{"compound": "Cs2Zr4Al3C22", "space_group": "P63/mmc, No. 194", "method": "ML-DFT-r2SCAN", "estimated band gap E_g [eV]": 0.00}
{"compound": "Y2Ga3Si", "space_group": "P63/mmc, No. 194", "method": "ML-r2SCAN+rVV10", "estimated band gap E_g [eV]": 0.00}
{"compound": "BaAu3Pd5", "space_group": "Cmcm, No. 63", "method": "ML-DFT-r2SCAN", "estimated band gap E_g [eV]": 0.00}
{"compound": "TiMnNb5Cr", "space_group": "Pmm2, No. 25", "method": "ML-DFT-r2SCAN", "estimated band gap E_g [eV]": 0.00}
{"compound": "Ca5Mo6Se4O30", "space_group": "P63/m", "method": "ML-DFT-PBEsol", "estimated band gap E_g [eV]": 2.61}
{"compound": "DyY2Hf5N8", "space_group": "C2/m, No. 12", "method": "ML-DFT-r2SCAN", "remark": "4f levels left out", "estimated band gap E_g [eV]": 0.00}
{"compound": "Cu5As2", "space_group": "P4/mmm, No. 123", "method": "ML-r2SCAN+rVV10", "estimated band gap E_g [eV]": 0.00}
{"compound": "Sn2CaIr3O12", "space_group": "C2/m, No. 12", "method": "ML-DFT-r2SCAN", "estimated band gap E_g [eV]": 0.00}
{"compound": "Zr8Sn4CN3", "space_group": "P-31m", "method": "ML-DFT-r2SCAN", "estimated band gap E_g [eV]": 0.00}
{"compound": "CdMg4Se5", "space_group": "R3m", "method": "ML-r2SCAN+rVV10", "estimated band gap E_g [eV]": 2.26}
{"compound": "Ti6NbZn5", "space_group": "Cmmm, No. 65", "method": "ML-DFT-r2SCAN", "estimated band gap E_g [eV]": 0.00}
{"compound": "Ge3Si5B20", "space_group": "P1", "method": "ML-DFT-r2SCAN", "estimated band gap E_g [eV]": 1.34}
{"compound": "La2RhGa", "space_group": "Amm2", "method": "ML-r2SCAN+rVV10", "estimated band gap E_g [eV]": 0.00}
{"compound": "Ba7Lu3TlZn14Au7", "space_group": "Amm2, No. 38", "method": "ML-DFT-r2SCAN", "estimated band gap E_g [eV]": 0.00}
{"compound": "Fr2KYCl6", "space_group": "Fm-3m, No. 225", "method": "ML-r2SCAN+rVV10", "estimated band gap E_g [eV]": 5.75}
{"compound": "Mg2LaPO6", "space_group": "R3, No. 146", "method": "ML-DFT-r2SCAN", "estimated band gap E_g [eV]": 4.89}
{"compound": "Tb8Al7Ni8Ge", "space_group": "Fddd", "method": "ML-r2SCAN+rVV10", "remark": "4f levels left out", "estimated band gap E_g [eV]": 0.00}
{"compound": "Y4MgV3O12", "space_group": "P-1, No. 2", "method": "ML-r2SCAN+U", "estimated band gap E_g [eV]": 0.83}
{"compound": "In6Mo9Pd2Pt4Au", "space_group": "R3", "method": "ML-DFT-r2SCAN", "estimated band gap E_g [eV]": 0.00}
{"compound": "Tl2Sr2(CO3)3", "space_group": "Amm2, No. 38", "method": "ML-DFT-r2SCAN", "estimated band gap E_g [eV]": 3.82}
{"compound": "SrY11O20", "space_group": "P-1", "method": "ML-r2SCAN+U", "estimated band gap E_g [eV]": 0.40}
{"compound": "calcium zirconium hexafluoride (CaZrF6)", "space_group": "Cmme, No. 67", "method": "ML-DFT-r2SCAN", "estimated band gap E_g [eV]": 7.06}
{"compound": "Na4LiRh3O8", "space_group": "R-3m", "method": "ML-DFT-r2SCAN", "estimated band gap E_g [eV]": 0.00}
{"compound": "RhSiS", "space_group": "P21/c, No. 14", "method": "ML-optB88-vdW", "estimated band gap E_g [eV]": 0.62}
{"compound": "Li2SrSnTe4", "space_group": "I-42m", "method": "ML-DFT (LDA)", "estimated band gap E_g [eV]": 0.37}
{"compound": "ZnZr23N12", "space_group": "Pmm2", "method": "ML-DFT-r2SCAN", "estimated band gap E_g [eV]": 0.00}
{"compound": "Rh4SbSi3", "space_group": "P1, No. 1", "method": "ML-DFT-r2SCAN", "estimated band gap E_g [eV]": 0.00}
{"compound": "Sc2PtCu2AuIn2", "space_group": "P-4m2, No. 115", "method": "ML-DFT-r2SCAN", "estimated band gap E_g [eV]": 0.00}
{"compound": "KNaCu6S4", "space_group": "P-3m1", "method": "ML-r2SCAN+rVV10", "estimated band gap E_g [eV]": 1.19}
{"compound": "NbZn3", "space_group": "Pm-3m", "method": "ML-DFT-PBEsol", "estimated band gap E_g [eV]": 0.00}
{"compound": "Ti3Ru2CrSiP2", "space_group": "Amm2, No. 38", "method": "ML-r2SCAN+rVV10", "estimated band gap E_g [eV]": 0.00}
{"compound": "Pd2Al3Zn", "space_group": "Fddd, No. 70", "method": "ML-DFT-r2SCAN", "estimated band gap E_g [eV]": 0.00}